{"compound": "monoclinic C14H15InRuO2", "space_group": "P21", "method": "ML-r2SCAN+rVV10 shifted to the HSE06 gap", "predicted onset above band gap [eV]": 0.051}
{"compound": "tetragonal PaRb2I2F4", "space_group": "I4/mmm", "method": "ML-r2SCAN+rVV10 shifted to the HSE06 gap", "predicted onset above band gap [eV]": 1.112}
{"compound": "triclinic C13H13N3O2Ru", "space_group": "P-1", "method": "ML-r2SCAN+rVV10 shifted to the HSE06 gap", "predicted onset above band gap [eV]": 0.054}
{"compound": "Cs2K5BaBeH11", "space_group": "P1", "method": "ML-r2SCAN shifted to the HSE06 gap", "predicted onset above band gap [eV]": 0.118}